Estimated by a model fitted to DFT

Compound, Theory, Ideal work of separation (W_sep) [J/m²]
KMgH3(110)/LaGaO3(100) interface, estimated r2SCAN+rVV10, 2.23
Cu3Ge(001)/ZrN(100) interface, estimated r2SCAN+rVV10, 1.92